Machine-learning estimates, not calculations

Within ML-HSE06, Mn on Hf's site next to Sr on Hf's site in monoclinic HfO2 (P21/c) is found to have a binding energy (positive if they attract) (between neutral defects) of 1.06 eV.